Rough figures, taken from calculations and perturbed at random

crystal & symmetry & system & theory & remark & result \\
\hline
h-BN & P6₃/mmc & vacancy-Mg pair (V_B–Mg_B) & approximate HSE06 hybrid DFT & Mg_B–v_B(+1) can rearrange into a lower defect; Mg_B–v_B can rearrange into a lower defect; v_B can rearrange into a lower defect & pairing energy (energy cost of separating the pair) for Fermi level at the valence band maximum 3.14 eV \\
Si & - & N-Sn pair (Nᵢ–Sn_Si) & approximate HSE06 hybrid DFT & - & pairing energy (energy cost of separating the pair) for Sn_Si⁰ + Nᵢ⁻¹ -> (Sn_Si–Nᵢ)⁻¹ 0.46 eV \\
beta-Ga₂O₃ & - & vacancy-Zr pair (V_O–Zr_Ga) & approximate HSE06 hybrid DFT & Zr_Ga–v_O(+3) has rearranged away from the named sites & pairing energy (energy cost of separating the pair) for Fermi level in the middle of the gap -1.24 eV \\
HfZrO₄ (hafnium zirconium oxide) & Pc & Y-Ta pair (Y_Hf–Ta_Hf), ordered alloy structure & approximate HSE06 hybrid DFT & - & pairing energy (energy cost of separating the pair) for Ta_Hf⁺¹ + Y_Hf⁻¹ -> (Ta_Hf–Y_Hf)⁰ 0.05 eV \\
InP (indium phosphide) & - & vacancy-S pair (V_P–S_P) & approximate HSE06 hybrid DFT & the host may rearrange around S_P–v_P(0) & pairing energy (energy cost of separating the pair) for Fermi level at the conduction band minimum 0.7 eV \\
α-quartz SiO₂ & - & Li-S pair (Liᵢ–S_O) & approximate HSE06 hybrid DFT & S_O–Li_i(+1) is lower with its parts further apart & pairing energy (energy cost of separating the pair) for S_O⁰ + Liᵢ⁺¹ -> (S_O–Liᵢ)⁺¹ -0.77 eV \\
β-SiC & - & Al-Al pair (Al_Si–Al_Si) & approximate HSE06 hybrid DFT & Al_Si(0) may not be converged & pairing energy (energy cost of separating the pair) for neutral defects 0.3 eV \\
HfO₂ (hafnium oxide) & Pca2₁ & Y-C pair (Y_Hf–C_O) & approximate HSE06 hybrid DFT & the host may rearrange around C_O–Y_Hf(+5); C_O–Y_Hf(+5) may not be converged; the host may rearrange around C_O(+6); C_O(+6) may not be converged; the host may rearrange around Y_Hf(+1) & pairing energy (energy cost of separating the pair) for Fermi level at the host's own trapped hole's level 0.46 eV \\
wurtzite AlN & P63mc & B on Al's site next to S on N's site & approximate HSE06 hybrid DFT & - & pairing energy (energy cost of separating the pair) for B_Al⁰ + S_N⁰ + e⁻ -> (B_Al–S_N)⁻¹ 2.01 eV \\